At the ML-DFT-r2SCAN level, RbNa₂ScMn₂As₂S₉ in P1 shows a highest piezoelectric harvester figure of merit of 0.88 GPa. At the ML-DFT-r2SCAN level, TiBa₄ in Imma shows a reflectance at 650 nm of 56.8 %. At the ML-r2SCAN+U shifted to the HSE06 gap level, Co₃Mn₃Si₂O₁₆ in P1 shows an optical anisotropy Δn (589 nm) of 0.31. According to ML-DFT-r2SCAN, YGaAl₉ in P6₃/mmc has a C33 of 121 GPa. At the ML-r2SCAN+rVV10 level, Ba₆As₂NF₃ in C2/m shows a Poisson's ratio σ of 0.301. According to ML-DFT-r2SCAN, Ca₂Er₃Ga₉C₁₃ in P6₃/mmc has a compressional wave velocity of 6.61 km s⁻¹. At the ML-DFT-r2SCAN level, Fr2PaF6 in P1 shows a T_Debye of 161 K. According to ML-DFT-r2SCAN, LiNiPO₄ in Pna2₁ has a B of 104 GPa. At the ML-DFT-r2SCAN level, Ba₂LuTbO₅ in P2₁ (remark: 4f levels left out) shows a predicted band-gap energy (incl. SOC) of 3.48 eV. According to ML-r2SCAN+U, Al₂WS₅ in C2/c (at 300 K) has a τ_median of heat-conducting phonons of 15.4 ps. According to ML-r2SCAN+rVV10 with HSE06 band edges, an orthorhombic NiSi(001)/cubic BaF₂(111) stack (remark: this method failed a lab check) has a barrier height Φ_Bp of 6.35 eV. According to ML-DFT-r2SCAN, LaNiInGa₂ in P4/nmm has an ω_p,max of 4.95 eV. According to ML-DFT-r2SCAN, BaMn₂Al₉ in P6/mmm has a T_Debye of 472 K. According to ML-DFT-r2SCAN, ScPdSi₂ in Cmcm has a reflectance at 650 nm of 52.0 %. At the ML-DFT-r2SCAN level, Ag₂HgGeSeS₃ in Cm shows a phonon free energy at 50 K of 27.2 meV per atom. At the ML-r2SCAN + spin-orbit coupling level, Ba2HfPtO6 in Fm-3m shows a conduction-band spin splitting of 0.0 meV.